Machine-learning estimates, not calculations

interface between Pd (001) and B-terminated ZrB2 (0001) (aluminium diboride type) by surrogate r2SCAN+rVV10 (remark: this method has passed no lab check, and failed one on pairs that react) => reversible work per unit area to separate the interface into two free surfaces 4.77 J/m^2
Pb (100) on HfSi (210) by surrogate r2SCAN+rVV10 => work per unit area to separate the interface into two free surfaces 1.32 J/m^2
Cr (111) on Be (0001) by surrogate r2SCAN+rVV10 => work per unit area to separate the interface into two free surfaces 3.35 J/m^2
Fd-3m YPt2(110) on P4/mbm Hf3Si2(100) by surrogate r2SCAN+rVV10 => work per unit area to separate the interface into two free surfaces 3.85 J/m^2